Estimated by a model fitted to DFT

Q: What does ML-predicted r²SCAN+rVV10 give for the KTaO3(110) (Pm-3m)/SrCuAs(10-10) (P63/mmc) interface?
A: The ideal work of separation is 0.7 J m⁻².

Task: estimate the ML-predicted r²SCAN+rVV10 result for Pnma Cr3C(001) on P63/mmc Zn(0001).
Answer: ideal work of separation 3.6 J m⁻²

Q: What does ML-predicted r²SCAN+rVV10 give for the RuAl(100) (Pm-3m)/Ti2GaN(0001) (P63/mmc) interface?
A: The ideal work of separation is 6.1 J m⁻².

Task: estimate the ML-predicted r²SCAN+rVV10 result for the ZnGeAs2(110) (I-42d)/BaCO3(001) (Pnma) interface.
Answer: ideal work of separation 0.3 J m⁻²